Machine-learning estimates, not calculations

At the estimated r2SCAN+rVV10 level, a CsCl-type ThTe(100)/tetragonal CuInSe2(101) junction (remark: this method failed a lab check: work of separation) shows an interfacial work of separation of 2.98 J m⁻².